Neural-network predictions for known or invented materials

When Ca3RuO5 [P21/c] (at 300 K) is calculated with ML-DFT (r2SCAN), the isotopically pure lattice thermal conductivity is 3.9 W/(m K). When LiNiH3 [Pm-3m] is calculated with ML-DFT (r2SCAN), the resistivity at 300 K is 3.22 μΩ cm. When Co3YLa [Cmcm, no. 63] is calculated with ML-DFT (r2SCAN), the plasma frequency is 1.80 eV. When Sb and Y on each other's sites in YSbO4 [P2/c, no. 13] (charge: 0) is calculated with ML-DFT (r2SCAN), the energy to exchange two nearby atoms is 2.29 eV.